compound & symmetry & method & remark & predicted bandgap [eV] \\
\hline
Zn6Al5 & No. 1 & ML-r2SCAN meta-GGA & - & 0.00 \\
Pt2Ta2O7 & No. 18 & ML-r2SCAN+rVV10 & - & 0.62 \\
ordered SnP0.2As0.8 & No. 166 & ML-r2SCAN meta-GGA & - & 0.00 \\
CuHo2O3 & No. 71 & ML-r2SCAN meta-GGA & 4f levels left out & 0.00 \\
SrSc3Al8 & P3m1 & ML-r2SCAN meta-GGA & - & 0.00 \\
ordered Ca0.5Sr0.5Co3F8 & No. 97 & ML-r2SCAN+U & - & 4.11 \\
KAg2InCl6 & No. 146 & ML-r2SCAN+rVV10 & - & 2.26 \\
Ta3Tl4Pd15Pt2 & P-62m & ML-r2SCAN meta-GGA & - & 0.00 \\